Predictions of a model fitted to DFT for materials that may not exist:

compound	symmetry	case	functional	remark	result
Ba₂Cr(BO₃)₂I	P2₁/m	-	ML-r2SCAN meta-GGA	-	electron band mass 6 m0
AlAs0.6875P0.3125/InAs0.875Sb0.125 on GaAs0.875Sb0.125(001)	-	-	ML-HSE06+SOC	this method failed a lab check	barrier height for holes going from AlAs₀.₆₈₇₅P₀.₃₁₂₅ to InAs₀.₈₇₅Sb₀.₁₂₅ -1.1 eV
Ca₂MgSO₆	P2₁/c	-	ML-DD-r²SCANH with spin-orbit coupling	-	predicted electronic band gap 8.4 eV
BeNb3Ni3Sn	I4/mmm	-	ML-r2SCAN meta-GGA	-	predicted electronic band gap 0.0 eV
MoCoP	P6̄2m	-	ML-r2SCAN meta-GGA	-	modulus of rigidity 135 GPa
non-crystalline HfO₂-MgO (molar ratio 56:44)	-	-	ML-r2SCAN meta-GGA	a learned potential made the glass	static dielectric constant ε0 16
(100) Ra₃Sc₂O₅F₂ surface	I4/mmm	from the bulk band edges	ML-r2SCAN meta-GGA	-	ionization energy 4.0 eV
non-crystalline Te₅₈S₃₇Ga₅	-	-	ML-r²SCAN with HSE06's shift	a learned potential made the glass; this method failed a lab check	predicted optical gap E_opt from Tauc extrapolation 0.6 eV